Calculated results with some random noise added

| crystal | space group | case | theory | remark | result |
|---|---|---|---|---|---|
| m-zirconium dioxide | - | nearest-neighbor Nb_Zr–V_Zr pair | approximate hybrid DFT (HSE06) | the host may rearrange around Nb_Zr–v_Zr(0); the host may rearrange around v_Zr(0); v_Zr can rearrange into a lower defect | association energy for neutral pair from neutral constituents (energy released on pairing) 2.47 eV |
| 2H-tungsten disulfide | - | nearest-neighbor Re_W–V_W pair | approximate hybrid DFT (HSE06) | Re_W–v_W(-3) may not be converged; the donor level of Re_W is probably too deep; v_W(-3) may not be converged | association energy for EF at the CBM (energy released on pairing) 0.99 eV |
| bixbyite In2O3 | Ia-3 | N on O's site next to a vacancy of In | approximate hybrid DFT (HSE06) | - | association energy for EF at the CBM (energy released on pairing) 1.35 eV |
| wurtzite AlN | P63mc | O on N's site next to Zn on Al's site | approximate hybrid DFT (HSE06) | - | association energy for (O_N–Zn_Al)⁰ from O_N⁺¹ + Zn_Al⁻¹ (energy released on pairing) 1.3 eV |
| Ge (germanium) | - | nearest-neighbor Sn_Ge–Sn_Ge pair | approximate hybrid DFT (HSE06) | - | association energy for neutral pair from neutral constituents (energy released on pairing) -0.07 eV |
| ordered Hf0.5Zr0.5O2 | Pc | nearest-neighbor Ga_Hf–Ti_Hf pair, ordered mixed crystal | approximate hybrid DFT (HSE06) | - | association energy for (Ga_Hf–Ti_Hf)⁻³ from Ga_Hf⁻¹ + Ti_Hf⁻² (energy released on pairing) -0.02 eV |
| alpha-quartz SiO2 | P3221 | S on O's site next to Sn on Si's site | approximate hybrid DFT (HSE06) | the host may rearrange around S_O–Sn_Si(-1) | association energy for (S_O–Sn_Si)⁻¹ from S_O⁰ + Sn_Si⁻¹ (energy released on pairing) 0.61 eV |
| zircon-type hafnium silicate | - | nearest-neighbor La_Hf–H_i pair | approximate hybrid DFT (HSE06) | - | association energy for (La_Hf–H_i)⁰ from La_Hf⁻¹ + H_i⁺¹ (energy released on pairing) 0.77 eV |
| Cu2O (copper(I) oxide) | Pn-3m | nearest-neighbor Na_Cu–H_i pair | approximate hybrid DFT (HSE06) | - | association energy for neutral pair from neutral constituents (energy released on pairing) 0.24 eV |
| wurtzite GaN | P63mc | Sc on Ga's site next to Sc on Ga's site | approximate hybrid DFT (HSE06) | - | association energy for EF at the CBM (energy released on pairing) -0.01 eV |
| m-hafnia | - | nearest-neighbor S_O–W_Hf pair | approximate hybrid DFT (HSE06) | a level of S_O–W_Hf may be missing | association energy for (S_O–W_Hf)⁺¹ from S_O⁰ + W_Hf⁺¹ (energy released on pairing) 0.53 eV |
| CuAu-I ordered In0.5Ga0.5As | P-4m2 | nearest-neighbor Si_In–V_As pair, ordered mixed crystal | approximate hybrid DFT (HSE06) | - | association energy for EF at midgap (energy released on pairing) -0.81 eV |
| 2H-MoS2 | P63/mmc | Ta on Mo's site next to a vacancy of Mo | approximate hybrid DFT (HSE06) | - | association energy for EF at midgap (energy released on pairing) -0.25 eV |
| hexagonal lanthana | - | nearest-neighbor Ge_La–Zr_La pair | approximate hybrid DFT (HSE06) | - | association energy for EF at the CBM (energy released on pairing) -0.48 eV |
| rhombohedral LaAlO3 | R-3c | F on O's site next to a vacancy of O | approximate hybrid DFT (HSE06) | - | association energy for EF at the CBM (energy released on pairing) 0.27 eV |
| cubic Y2O3 | Ia-3 | interstitial H next to interstitial O | approximate hybrid DFT (HSE06) | - | association energy for (H_i–O_i)⁺² from H_i⁺¹ + O_i⁺¹ (energy released on pairing) -0.47 eV |
| wurtzite ZnO | P63mc | N on O's site next to a vacancy of O | approximate hybrid DFT (HSE06) | - | association energy for (N_O–V_O)⁺² from N_O⁰ + V_O⁺² (energy released on pairing) 0.42 eV |
| β-Ga2O3 | C2/m | Ge on Ga's site next to In on Ga's site | approximate hybrid DFT (HSE06) | - | association energy for EF at midgap (energy released on pairing) 0.07 eV |